A fitted model's guesses for known or invented materials (not first-principles results)

With ML-r2SCAN with HSE06 band edges, we obtain for Li replacing Zn (LiZn) in ZnInGaO₄ in R3m (Δμ at the growth limit of lowest defect ΔH_f) (remark: further charges may be stable) a formation energy at the VBM for charge state +2 of 1.30 eV. Calculations on vanadium replacing Y in La₃YO₆ in R3̄ (Δμ at the growth limit of lowest defect ΔH_f) with ML-r2SCAN with HSE06 band edges (remark: further charges may be stable) yield a formation energy at the VBM for charge state +2 of -4.43 eV.